Machine-learning estimates, not calculations

Compound & Symmetry & System & Functional & Remark & Result \\
\hline
rutile SnO2 & - & complex of phosphorus substituting for oxygen and silicon at a tin site & ML-estimated HSE06 & shallow levels aren't counted & transition level above valence band (+3/+1) 1.88 eV \\
HfZrO4 & Pc & substitutional Y on the Hf site and the Ge-on-Hf substitution on neighbouring sites, an ordered alloy & estimated HSE06 & shallow levels aren't counted & ε(+1/0) − E_V 0.6 eV \\